Q: What does ML-HSE06 + spin-orbit coupling give for the interface of Al0.625Ga0.375As0.5625P0.4375 with In0.6875Ga0.3125As0.25P0.75 on a (001) GaAs substrate (remark: this method failed a lab check)?
A: The VBO (Al0.625Ga0.375As0.5625P0.4375 relative to In0.6875Ga0.3125As0.25P0.75) is -0.27 eV.

Task: estimate the ML-HSE06 + spin-orbit coupling result for the interface of InAlP (68.75% In) with Al0.125Ga0.875As0.6875Sb0.3125 on a (001) In0.75Al0.25As substrate (remark: this method failed a lab check).
Answer: VBO (In0.6875Al0.3125P relative to Al0.125Ga0.875As0.6875Sb0.3125) -0.73 eV

Q: What does ML-HSE06 + spin-orbit coupling give for the interface of CdS0.375Se0.5625Te0.0625 with Hg0.0625Cd0.75Mg0.1875Se on a (001) ZnTe substrate (remark: this method failed a lab check)?
A: The VBO (CdS0.375Se0.5625Te0.0625 relative to Hg0.0625Cd0.75Mg0.1875Se) is 0.08 eV.

Task: estimate the ML-HSE06 + spin-orbit coupling result for the interface of In0.4375Al0.5625As0.5P0.5 with InGaP (93.75% In) on a (001) Al0.625Ga0.375P substrate (remark: this method failed a lab check).
Answer: VBO (In0.4375Al0.5625As0.5P0.5 relative to In0.9375Ga0.0625P) -0.13 eV

Q: What does ML-HSE06 + spin-orbit coupling give for the interface of In0.1875Al0.3125Ga0.5N with AlN on a (0001) ZnO substrate (remark: this method failed a lab check)?
A: The VBO (In0.1875Al0.3125Ga0.5N relative to AlN) is 0.36 eV.

Task: estimate the ML-HSE06 + spin-orbit coupling result for the interface of SiGe (18.75% Ge) with SiSn (9.375% Sn) on a (001) GaAs substrate (remark: this method failed a lab check).
Answer: VBO (Si0.8125Ge0.1875 relative to Si0.90625Sn0.09375) -0.02 eV

Task: estimate the ML-HSE06 + spin-orbit coupling result for the interface of GaAsP (6.25% P) with Zn0.8125Mg0.1875S0.1875Se0.8125 on a (001) GaAs substrate (remark: this method failed a lab check).
Answer: VBO (GaAs0.9375P0.0625 relative to Zn0.8125Mg0.1875S0.1875Se0.8125) 1.13 eV

Task: estimate the ML-HSE06 + spin-orbit coupling result for the interface of InGaP (50% In) with AlAsSb (93.75% Sb) on a (001) InP substrate (remark: this method failed a lab check).
Answer: VBO (In0.5Ga0.5P relative to AlAs0.0625Sb0.9375) -0.66 eV